Formula, Space group, Method, Optical anisotropy Δn in the long-wavelength limit
CeBaLiSe3, Cmcm, ML-r2SCAN+rVV10 shifted to the HSE06 gap, 0.042
WMnCa2O6, C2/m, ML-r2SCAN+U shifted to the HSE06 gap, 0.038
CuCo2Ca2I2O5, P-1, ML-r2SCAN shifted to the HSE06 gap, 0.30
Cs2SbAs2, Fmmm, ML-r2SCAN+rVV10 shifted to the HSE06 gap, 0.90